Every entry in this file is a machine-learned estimate of what the listed functional would return, not a calculated or measured result. Some random noise has been added.

For an interstitial Zn atom at an interface site in the Mo/SiGe(110) stack (remark: an idealized interface), we find the ML-r²SCAN segregation energy to be -2.4 eV.
The ML-r²SCAN result for the interfacial segregation energy of an extra Au atom between lattice sites at the junction of Zr$_5$Pb$_3$ and Si(001) (remark: an idealized interface) is about -2.9 eV.
ML-r²SCAN predicts the interface segregation energy for a single Bi atom replacing Si where Ni$_5$Ga$_3$ meets Si(001) (remark: an idealized interface) to be -1.0 eV.
The interface segregation energy for a single Na interstitial at the plane of contact between Ru and Ge(001) (remark: an idealized interface), according to ML-r²SCAN, is about -1.8 eV.
This section concerns the Cd/Si(001) interface with substitutional As on the Si site (remark: an idealized interface), whose dopant segregation energy (positive if the dopant prefers the semiconductor interior to every interface site) in ML-r²SCAN is about -1.2 eV.
ML-r²SCAN predicts the segregation energy for the ScPd$_2$Ga/Si(001) interface with a single Pt interstitial (remark: an idealized interface) to be -2.16 eV.
For the segregation energy (best interface site versus semiconductor bulk, negative values favour pile-up) for a single S atom replacing Si where NiGe meets SiGe(001) (remark: an idealized interface), the ML-r²SCAN value is -2.2 eV.
Note that the ML-r²SCAN segregation energy (best interface site versus semiconductor bulk, negative values favour pile-up) for the PtSi/Ge(110) heterointerface hosting interstitial Na (remark: an idealized interface) is about -1.28 eV.
Next is N substituting for Si at the Si(001) face beneath a layer of a-Al$_{0.6}$Si$_{0.4}$O$_{1.7}$ (remark: an idealized interface; a learned potential made the glass), where ML-r²SCAN puts the interface segregation energy (lowest-energy interface site minus semiconductor bulk site) at -1.5 eV.
Within ML-r²SCAN, the solute segregation energy (energy with the dopant at its preferred interface site less that with it in the semiconductor) for an extra Mn atom between lattice sites at the Si(110) face beneath a layer of PtSn$_4$ (relaxed from COD 1522862) (remark: an idealized interface) comes to -1.40 eV.
ML-r²SCAN interface segregation energy for Zn at a site normally held by Si at the buried interface of a-Al$_2$Hf$_2$O$_7$-covered Si(001) (remark: an idealized interface; a learned potential made the glass): -0.2 eV.
